Rough figures, taken from calculations and perturbed at random.

The approximate r2SCAN prediction for the energy to transfer the dopant from the Si0.5Ge0.5 interior to the interface of H as an interstitial at the interface of Si0.5Ge0.5 on Si(110) (0.6×10¹⁴ per cm²) (remark: the alloy is an ordered stand-in) is about 0.04 eV.
The approximate HSE06 number for the metastable (-2/-3) CTL below the CBM of Si-site C in β-silicon nitride is 0.06 eV.
The metastable (+1/0) CTL below the CBM obtained with approximate HSE06 for As on Ge's site next to As on Ge's site in rutile GeO2 (P42/mnm) is 1.15 eV.
Based on approximate r2SCAN with HSE06 band edges, the p-type SBH for a BaSi6 contact on ZnO(000-1) (remark: this method failed its lab check) is estimated at 2.45 eV.
Property: energy barrier for three-dimensional migration; system: vacancy-assisted diffusion of substitutional Ta on Ti sites in titanium nitride; approximate r2SCAN value: about 5.24 eV.
